These calculated values have been blurred a little, so none is exact

approximate HSE06 predicts that Al on Si's site next to N on Si's site in diamond cubic Si in Fd-3m has a binding energy, neutral complex from neutral partners of 2.09 eV.